Estimates for ideal, clean interfaces

With ML-estimated r2SCAN+rVV10, we obtain for the hexagonal SrAg$_{5}$(10-10)/cubic CoO(100) interface (remark: this method failed a lab check: work of separation) a work of interfacial separation of 0.92 J m-2.
Calculations on Au(001) bonded to Y-terminated aluminium diboride-type YB$_{2}$(0001) with ML-estimated r2SCAN+rVV10 (remark: this method has passed no lab check, and failed one on pairs that react) yield a work of separation (WoS) of 3.49 J m-2.
With ML-estimated r2SCAN+rVV10, we obtain for the β-Mo$_{2}$N(001)/hexagonal MoS$_{2}$(0001) interface (remark: this method failed a lab check: work of separation) a work of interfacial separation of 1.21 J m-2.
With ML-estimated r2SCAN+rVV10, we obtain for R-3c Zr3O(0001) on I4/mcm Mo5Si3(110) a work of interfacial separation of 4.14 J m-2.
Calculations on the CsCl-type NdCd(110)/tetragonal CdSnAs$_{2}$(110) interface with ML-estimated r2SCAN+rVV10 (remark: this method failed a lab check: work of separation) yield a work of interfacial separation of 1.61 J m-2.
Calculations on the cubic YSe(100)/tetragonal PdSe(001) interface with ML-estimated r2SCAN+rVV10 (remark: this method failed a lab check: work of separation) yield a work of interfacial separation of 2.37 J m-2.
With ML-estimated r2SCAN+rVV10, we obtain for the antifluorite Rh$_{2}$P(110)/WC-type ZrTe(11-20) interface a work of interfacial separation of 2.29 J m-2.
Calculations on the orthorhombic Ca$_{2}$Sn(001)/trigonal Sm$_{2}$O$_{2}$Se(01-11) interface with ML-estimated r2SCAN+rVV10 yield a work of interfacial separation of 0.94 J m-2.
Calculations on P4/nmm LaSF(001) on Fm-3m PbS(110) with ML-estimated r2SCAN+rVV10 yield a work of interfacial separation of 0.61 J m-2.
With ML-estimated r2SCAN+rVV10, we obtain for the fcc Al(111)/hcp Lu(10-11) interface a work of interfacial separation of 2.64 J m-2.
With ML-estimated r2SCAN+rVV10, we obtain for the cubic YH$_{2}$(110)/cubic InAs(110) interface (remark: this method failed a lab check: work of separation) a work of interfacial separation of 1.24 J m-2.
Calculations on the C15 YNi$_{2}$(111)/rhombohedral Ni$_{3}$Se$_{2}$(10-11) interface with ML-estimated r2SCAN+rVV10 yield a work of interfacial separation of 2.51 J m-2.
With ML-estimated r2SCAN+rVV10, we obtain for Fm-3m DyH2(110) on Im-3m Cs(100) a work of interfacial separation of 0.44 J m-2.
With ML-estimated r2SCAN+rVV10, we obtain for the cubic TbHg(100)/cubic CoSi$_{2}$(110) interface a work of interfacial separation of 3.44 J m-2.
Calculations on the chalcopyrite AgInTe$_{2}$(110)/monoclinic As$_{2}$Te$_{3}$(001) interface with ML-estimated r2SCAN+rVV10 yield a work of interfacial separation of 0.33 J m-2.
Calculations on the monoclinic CoGe(110)/hexagonal ZrB$_{2}$(10-11) interface with ML-estimated r2SCAN+rVV10 yield a work of interfacial separation of 3.73 J m-2.
Calculations on the cubic HfRu(100)/trigonal Er$_{2}$O$_{2}$Se(0001) interface with ML-estimated r2SCAN+rVV10 (remark: this method failed a lab check: work of separation) yield a work of interfacial separation of 2.59 J m-2.
With ML-estimated r2SCAN+rVV10, we obtain for the cubic V$_{3}$Ge(110)/tetragonal BaAu$_{2}$O$_{4}$(112) interface (remark: this method failed a lab check: work of separation) a work of interfacial separation of 6.15 J m-2.
Calculations on the fcc Rh(111)/L12 HfIr$_{3}$(110) interface with ML-estimated r2SCAN+rVV10 yield a work of interfacial separation of 5.21 J m-2.
Calculations on the cubic Nb$_{3}$Pt(110)/hexagonal Yb$_{3}$Si$_{5}$(10-11) interface with ML-estimated r2SCAN+rVV10 yield a work of interfacial separation of 3.68 J m-2.
With ML-estimated r2SCAN+rVV10, we obtain for the rhombohedral Fe$_{2}$O$_{3}$(10-11)/half-Heusler YNiSb(110) interface a work of interfacial separation of 2.3 J m-2.
Calculations on Ag(111) bonded to B-terminated aluminium diboride-type ScB$_{2}$(11−21) with ML-estimated r2SCAN+rVV10 (remark: this method has passed no lab check, and failed one on pairs that react) yield a work of separation (WoS) of 2.28 J m-2.
With ML-estimated r2SCAN+rVV10, we obtain for Pm-3m YZn(100) on Im-3m Li(110) a work of interfacial separation of 1.71 J m-2.
Calculations on Pt(001) bonded to N-terminated TaN(11−21) (ε-TaN type) with ML-estimated r2SCAN+rVV10 (remark: this method has passed no lab check, and failed one on pairs that react) yield a work of separation (WoS) of 3.55 J m-2.